- EuPtBr6 (space group P-31m): ML-PBE0 static relative permittivity 7
- CaSrPdO3 (space group C2/m): ML-DFT-HSE06 high-frequency relative permittivity 4.6
- junction between PbSn0.25Zr0.75O3 and AgTaO3, coherently strained to (001)-oriented Ba0.5Ca0.5TiO3: an ML model of a dielectric-dependent hybrid + SOC (remark: this method failed a lab check) conduction band offset ΔEc (positive if lower in PbZr0.75Sn0.25O3) 0.0 eV
- Mg3Ag4TeO8 (space group #166): ML-DFT-r2SCAN bulk modulus K 120 GPa
- NdZrSe3 (space group Cmcm): ML-DFT-r2SCAN formation energy per atom -1.9 eV atom⁻¹
- melt-quenched amorphous Fe20Hf12Si68: ML-DFT-r2SCAN (remark: a learned potential made the glass; the modulus is about 15% above a fully relaxed glass's) Young's modulus of elasticity 142 GPa
- BL OsOBr2: ML-r2SCAN+rVV10 (remark: this method failed a lab check) ideal work of separation 0.28 J m⁻²
- amorphous SiO2/HfO2 stack with an oxide layer whose cations are 75% aluminum and 25% thallium: ML-DFT-r2SCAN (remark: a learned potential made the glass; this method failed a lab check; the HfO2 is largely crystalline) change in threshold voltage -0.31 V